Q: What does ML-r2SCAN give for rhombohedral F6GeHg [No. 148]?
A: The high-frequency dielectric constant ε∞ (r2SCAN) is 2.50.

Q: What does ML-HSE06 give for As-S-Te-Sb glass (30 at.% S, 19 at.% Te and 16 at.% Sb, balance As) (remark: a learned potential made the glass)?
A: The estimated Eg excluding tail states is 1.80 eV.

Task: estimate the ML model of a dielectric-dependent hybrid+SOC result for the BiSc0.5Al0.5O3/CaHfO3 heterojunction (substrate: PbHfO3(001)) (remark: this method failed a lab check).
Answer: CBO (second layer relative to the first layer) 2.38 eV

Task: estimate the ML-r2SCAN with HSE06's shift result for aluminum gallium niobium oxide glass (Al0.47Ga0.37Nb0.16O1.66) (remark: a learned potential made the glass; this method failed a lab check).
Answer: estimated optical band gap Eg from the Tauc plot 4.50 eV

Task: estimate the ML-r2SCAN+rVV10 result for boron glass (ρ = 3.254 g/cm³) (remark: a learned potential made the glass).
Answer: Young's modulus (Y) 581 GPa

Q: What does ML-r2SCAN+rVV10 give for the Re(0001)/V-ended V3Si(001) interface (remark: this method failed a lab check)?
A: The interface separation energy is 4.87 J m⁻².

Task: estimate the ML-r2SCAN+rVV10 result for a (001) slab of monoclinic IrO5Ta [No. 10].
Answer: γ_surf 1.01 J m⁻²

Q: What does ML-HSE06+SOC give for the Ga0.8125In0.1875N/AlN heterojunction (substrate: AlN(0001)) (remark: this method failed a lab check)?
A: The CBO (second layer relative to the first layer) is 1.72 eV.

Task: estimate the ML-r2SCAN result for rhombohedral Ag2HfO3 [No. 167] (remark: without LO-TO splitting).
Answer: maximum zone-center phonon frequency (no LO-TO splitting) 703 cm^-1

Task: estimate the ML-r2SCAN result for Ga in Co at 600 K.
Answer: GB segregation free energy -0.20 eV

Q: What does ML-r2SCAN give for tetragonal Al7Ga4O12Se4 [No. 122]?
A: The B0 is 129 GPa.

Q: What does ML-r2SCAN+rVV10 give for silicon tungsten oxide glass (Si0.61W0.39O2.39) (remark: a learned potential made the glass)?
A: The Young's modulus (Y) is 46.0 GPa.